Machine-learning estimates for known or invented materials (not simulated directly):

| crystal | symmetry | case | method | remark | result |
|---|---|---|---|---|---|
| SnSe₂(112̄0) slab | No. 186 | - | ML-r²SCAN+rVV10 | - | VBM depth below vacuum 5.92 eV |
| TiNiGe | No. 62 | Ni–Ti antisite pair, charge: 0 | ML-r2SCAN meta-GGA | - | swap energy ΔE_swap for two nearby atoms 2.40 eV |
| BaTiO₃ | No. 160 | hydrogen interstitial defect | ML-HSE06 hybrid DFT | further charges may be stable | E(1+/0) - E_VBM 3.49 eV |
| MgAl₂O₄(100) slab | No. 227 | - | ML-r2SCAN meta-GGA | - | E_surf 1.67 J/m² |
| Sc₆Re₂Mo₉O₄₃ | No. 6 | - | ML-r2SCAN meta-GGA | - | compression modulus 28.3 GPa |
| Al₃₈VO₃₉ | No. 157 | neutral vacant oxygen site, O-rich | ML-r2SCAN meta-GGA | - | ΔEf 5.87 eV |
| BaCu₄Al₈ | No. 139 | neutral vacant barium site, Ba-rich | ML-r2SCAN meta-GGA | - | ΔEf 1.87 eV |
| crystalline WC on an a-SiO₂ substrate | - | - | ML-r2SCAN meta-GGA | a learned potential made the glass | work of adhesion Wad for rigid separation 0.63 J/m² |
| Li(110) on a ZrO₂(100) (polar orthorhombic hafnia type) substrate | - | - | ML-r²SCAN+rVV10 with HSE06 band edges | - | Schottky barrier height for electrons 0.81 eV |
| NaCrTe₄ | No. 10 | - | ML-r²SCAN+rVV10 | - | intraband plasma frequency 1.83 eV |
| ZnSi10Ni3SbP13 | C2/c | (110) surface | ML-r²SCAN+rVV10 | - | E_surf 1.17 J/m² |
| 2L-ZnC₄H₂O₄(H₂O)₂ | - | - | ML-r²SCAN+rVV10 | this method failed a lab check | work of separation W_sep 0.621 J/m² |
| CsCoRhCl6 | C2 | - | ML-r²SCAN+U+rVV10 and HSE06 | - | total (electronic + ionic) dielectric constant 5.15 |
| HfONi₂ | No. 123 | - | ML-r2SCAN meta-GGA | - | modulus of elasticity in shear 63 GPa |
| SrCr(CO₃)₂ | No. 2 | - | ML-r²SCAN+U | - | modulus of elasticity in shear 29.0 GPa |
| c-BN(110)–PtSn₄ interface | - | - | ML-r²SCAN with HSE06 band edges | this method failed a lab check | Schottky barrier height for electrons 2.28 eV |